A: CaCrCuF7 has an ML-estimated energy of formation of -3.0 eV/atom.